# Properties predicted by machine learning for real and hypothetical materials (not simulated directly)

crystal  space group  functional  width of the photon-energy range with hyperbolic dispersion [eV]
Sc3HfCu2  P4/mmm, no. 123  ML-r2SCAN meta-GGA  0.000
Ba2Pt3Si  Fmmm, no. 69  ML-r2SCAN meta-GGA  0.000
La6TiGa9Sb2Rh12  P-6m2  ML-r2SCAN meta-GGA  0.000
CaCu9Ag3  C2/m, no. 12  ML-r2SCAN meta-GGA  0.000